Approximate values: calculated results with some random noise added.

When Sn in place of Ge or Si at the interface of Si0.5Ge0.5 on Si(001) (0.84×10¹⁴ per cm²) (remark: the alloy is an ordered stand-in) is treated with approximate r2SCAN meta-GGA, the shift of the band offsets (Si0.5Ge0.5 less Si) is 0.01 eV.
Method: approximate r2SCAN meta-GGA; property: shift of the band offsets (In0.25Ga0.75N less GaN); structure: P in place of N at the interface of In0.25Ga0.75N on GaN(0001) (2.85×10¹⁴ per cm²); value: about -0.16 eV.
The approximate HSE06 hybrid DFT shift of the band offsets (Si0.5Ge0.5 less Si) for C in place of Ge or Si at the interface of Si0.5Ge0.5 on Si(111) (1.95×10¹⁴ per cm²) (remark: the alloy is an ordered stand-in) is -0.1 eV.
The approximate r2SCAN meta-GGA number for the shift of the band offsets (In0.25Ga0.75N less GaN) of the chlorine interstitial at the interface between In0.25Ga0.75N and the GaN(0001) substrate (2.85 x 10^14 cm^-2) is about 0.97 eV.
Question: For Fe_Al, Fe_Ga or Fe_In at the In0.5Al0.5P/In0.5Ga0.5P(001) interface (1.55 x 10^14 cm^-2), what is the shift of the band offsets (In0.5Al0.5P less In0.5Ga0.5P) in approximate r2SCAN meta-GGA? Answer: 0.01 eV.
We report the approximate HSE06 hybrid DFT shift of the band offsets (AlN less GaN) for Mn in place of Al or Ga at the interface of AlN on GaN(0001) (2.85×10¹⁴ per cm²) (remark: a nearly equal site gives another shift) as about -0.22 eV.
Approximate HSE06 hybrid DFT predicts the shift of the band offsets (Si0.75Ge0.25 less Si) for O in an interfacial interstitial site of the Si0.75Ge0.25/Si(110) heterostructure (1.19 x 10^14 cm^-2) (remark: the alloy is an ordered stand-in) to be about 0.0 eV.
For the shift of the band offsets (Al0.5Ga0.5As less GaAs) for indium sitting on aluminum or gallium sites where the Al0.5Ga0.5As layer meets the underlying GaAs(001) (0.78 x 10^14 cm^-2), the approximate r2SCAN meta-GGA value is 0.00 eV.
